orthorhombic aluminum titanium niobium oxide (AlTiNbO6) (Fmm2)
functional: ML-r2SCAN meta-GGA
static εr: 40

triclinic zinc cobalt gold oxide (Zn4Co3Au3O16) (P-1)
functional: ML-r²SCAN+U and HSE06
static εr: 13

tetragonal nickel chromium oxide (NiCr2O4) (P43212)
functional: ML-r²SCAN+U and HSE06
static εr: 10

C3H7MnNO6 (Pna21)
functional: ML-r²SCAN+U, with HSE06's ε∞
static εr: 5.1

triclinic silver bismuth oxide (AgBi2O12) (P-1)
functional: ML-r²SCAN+rVV10 and HSE06
static εr: 10

orthorhombic mercury manganese telluride (Hg2MnTe3) (Imm2)
functional: ML-r2SCAN meta-GGA
static εr: 17

orthorhombic lutetium magnesium aluminum selenide (LuMgAlSe4) (Imma)
functional: ML-r2SCAN meta-GGA
static εr: 13

trigonal CrIn2Sb4RhO12 (P-3m1)
functional: ML-r²SCAN+U and HSE06
static εr: 12

monoclinic Sb4O5Cl2 (P21/c)
functional: ML-r²SCAN and r²SCAN+rVV10
static εr: 23

hexagonal cesium vanadium chloride (CsVCl3) (P63/mmc)
functional: ML-r²SCAN+U+rVV10 and HSE06
static εr: 5.5

monoclinic Cu5Al5GeO12 (Pm)
functional: ML-r2SCAN meta-GGA
static εr: 9

monoclinic tin fluoride (Sn3F8) (P21/c)
functional: ML-r²SCAN and r²SCAN+rVV10
static εr: 14

hexagonal dysprosium zinc chromium sulfide (Dy3ZnCrS7) (P63)
functional: ML-r²SCAN and HSE06
static εr: 16

monoclinic gadolinium aluminum molybdenum sulfide (Gd2AlMoS6) (P21/c)
functional: ML-r²SCAN+U, with HSE06's ε∞
static εr: 18

monoclinic potassium copper titanium sulfide (KCuTiS3) (P21/m)
functional: ML-r²SCAN and r²SCAN+rVV10
static εr: 28

Ca3WS6 (R-3)
functional: ML-HSE06 hybrid DFT
static εr: 18

triclinic Ra2SnTe5O4 (P1)
functional: ML-r²SCAN and r²SCAN+rVV10
static εr: 15

monoclinic Dy(TeO3)F (P21/c)
functional: ML-r²SCAN and r²SCAN+rVV10
static εr: 12

trigonal Ca2Ga2Te2S3 (P-3m1)
functional: ML-r²SCAN and r²SCAN+rVV10
static εr: 10

cubic cadmium aluminum oxide (CdAl2O4) (Fd-3m)
functional: ML-r²SCAN0
static εr: 9

tetragonal CuScSiS4 (I-4)
functional: ML-r²SCAN and PBEsol+U
static εr: 10

Sb2Te5 (C2/m)
functional: ML-r²SCAN and r²SCAN+rVV10
static εr: 45

tetragonal bismuth tantalum oxide (BiTaO4) (I41md)
functional: ML-PBEsol+U
static εr: 77

orthorhombic potassium sodium gallium phosphide (K2NaGaP2) (Ibam)
functional: ML-r²SCAN and r²SCAN+rVV10
static εr: 11